# Neural-network predictions for materials that may not exist (not first-principles results)

ML-HSE06 gives N_Se in Sc₂Se₃ (space group C2/m, #12) (remark: further charges may be stable) an acceptor ionization energy (0/-1) of 0.00 eV.
ML-r2SCAN+rVV10 gives Rh(001) on B-ended VB2(0001) (aluminium diboride structure) (remark: this method failed a lab check) an interface separation energy of 5.20 J/m2.
ML-r2SCAN with HSE06 band edges gives interstitial S in AgSbS2 (space group C2/c) (in the growth that favours it most) (remark: further charges may be stable) a ΔH_f (E_F = E_VBM + E_g/2) of 0.84 eV.
ML-r2SCAN gives the OsSb₆(210) surface (space group P4/nbm, #125) a vacuum work function of 4.50 eV.